Surrogate-model predictions

zinc-blende InP (space group F-43m), O on P's site next to a vacancy of In by ML-HSE06 → association energy for O_P(+1) + v_In(-1) → O_P–v_In(0) 1.54 eV
3C-SiC, As on C's site next to O on C's site by ML-predicted HSE06 → binding energy at E_F = the conduction band's bottom 0.95 eV
wurtzite GaN, vacant Ga site as a nearest neighbour of Se substituting for N by surrogate HSE06 → binding energy of the -2 complex 3.13 eV
w-AlN, substitutional Y on the Al site with Ag substituting for Al as its nearest neighbour by estimated HSE06 → pair binding energy at total charge 0 0.21 eV
InGaZnO4 (space group P2/m), Al on Ga's site next to Mn on Zn's site, an ordered alloy by ML-HSE06 → binding energy of the neutral pair -0.01 eV
bixbyite In2O3, In_O-W_In pair by ML-predicted HSE06 → binding energy (attraction positive) for In_O(-1) + W_In(+3) + e⁻ → In_O–W_In(+1) 2.71 eV
cubic diamond (C), Ge on the C sublattice adjacent to an interstitial F atom by ML-predicted HSE06 → binding energy associated with Ge_C(0) + F_i(-1) → Ge_C–F_i(-1) -0.27 eV
zinc-blende BAs, extra, interstitial N atom beside Si substituting for As by ML-HSE06 → binding energy, neutral complex from neutral partners 1.5 eV